Approximate values from a learned model (not first-principles results)

crystal	symmetry	system	theory	remark	result
(10-14) YIn(AcO3)2 surface	R-3	from the bulk band edges	ML-r²SCAN	-	ionization potential (IP) 5.87 eV
Sn3GeO5	P21	Te_Ge	an ML model of the study of a defect (r²SCAN, against HSE06's band edges, with one trapped carrier's self-interaction removed)	further charges may be stable	formation energy of the defect with the Fermi level at mid-gap, under growth conditions that favour it 2.39 eV
ZnInHfN3	P-1	at 300 K	ML-r²SCAN	-	lattice contribution to thermal conductivity in the isotopically pure limit 11.6 W m-1 K-1
amorphous titanium strontium lanthanum silicon oxide (Ti0.63Sr0.23La0.08Si0.06O1.73)	-	-	ML-r²SCAN	a learned potential made the glass	per-atom formation energy -3.10 eV/atom
KTlAg2Cl12	P-1	-	ML-HSE06	-	estimated band gap 1.94 eV
LiNbP	P4/nmm	-	ML-r²SCAN+rVV10	-	heat of formation -0.81 eV/atom
ZnCoGe(PO4)3	R3c	-	ML-r²SCAN+U	-	m_h* 3.3 m_e
β-Al0.5In0.25Ga1.25O3/β-(Al0.75In0.25)2O3 interface, strained to β-Ga2O3 (001)	-	-	an ML model of a dielectric-dependent hybrid + spin-orbit coupling	this method failed a lab check	valence band discontinuity ΔE_v (positive if higher in β-Al0.5In0.25Ga1.25O3) 0.34 eV
(10-10) HgZn6O7 surface	R3	-	ML-r²SCAN+rVV10	-	surface energy γ 1.13 J/m2
ordered CdTe0.8S0.2	Imm2	-	ML-r²SCAN+rVV10	without LO-TO splitting	maximum zone-center phonon frequency (no LO-TO splitting) 264 cm^-1
Ba3Sc2P4	I41/acd	-	ML-r²SCAN	-	conduction-band effective mass 1.27 m_e
ThScNi	P4/nmm	-	ML-r²SCAN	-	bare plasma frequency ω_pl 4.03 eV
Sb4Te3I2Br2O	P-1	-	ML-HSE06	-	estimated band gap 1.26 eV
C10H8N2O4	C2/c	-	ML-r²SCAN+rVV10	-	m_h* 6.4 m_e
(110) LaCo2GeN surface	Cmcm	-	ML-r²SCAN	-	surface energy γ 1.51 J/m2
BiNbO5	P2	-	ML-G0W0 with spin-orbit coupling	-	estimated band gap 2.27 eV
amorphous N38Si52H10 at 2.571 g/cm³	-	-	ML-r²SCAN	a learned potential made the glass	ε_s 10.6
amorphous silicon germanium sodium boron oxide (Si0.5Ge0.22Na0.2B0.08O1.66)	-	-	ML-r²SCAN+rVV10	a learned potential made the glass	energy of formation ΔE_f -2.54 eV/atom
HgAl4Sb4Te	R3m	Vac_Hg	ML-DD-RSH-CAM	further charges may be stable	(0/-1) acceptor level above the valence band 0.14 eV
Ba2Y2Tm4Zr2O15	C2/c	-	ML-r²SCAN	-	clamped-ion dielectric permittivity ε(∞) 4.07
Pnma BeAl2O4(100) on P-6m2 NbN(10-11)	-	-	ML-r²SCAN+rVV10	this method failed a lab check	interface separation energy 2.93 J/m2
(110) AgRh2Bi surface	Fm-3m	-	an ML model of the study of adsorption in HSE06 (starting from r²SCAN's structures)	-	HSE06-calculated hydrogen adsorption energy ΔE_H -0.76 eV
amorphous Se-As-P-Mg (20 at.% As, 19 at.% P and 6 at.% Mg, balance Se)	-	-	ML-r²SCAN with HSE06's shift	a learned potential made the glass; this method failed a lab check	estimated Tauc-plot optical bandgap 1.71 eV
SrTa3Mn3NiS16	Pm	-	ML-r²SCAN+rVV10	-	heat of formation -1.01 eV/atom